Machine-learning estimates, not calculations

monoclinic HfO2 [P21/c], single Ba atom replacing Hf in the first coordination shell of the Hf-on-O substitution
functional: estimated HSE06
remark: shallow levels aren't counted
ε(+5/+4) − E_V: 0.54 eV

zinc-blende SiC, S_Si-S_Si pair
functional: ML-predicted HSE06
remark: shallow levels aren't counted
+1/0 level relative to the VBM: 2.14 eV

monoclinic ZrO2, single Ti atom replacing Zr directly beside In substituting for Zr
functional: estimated HSE06
remark: shallow levels aren't counted
-1/-2 level, VBM-referenced: 3.98 eV

β-Ga2O3 [C2/m], Ca_Ga-Mg_Ga complex
functional: surrogate HSE06
remark: shallow levels aren't counted
-1/-2 level relative to the VBM: 1.47 eV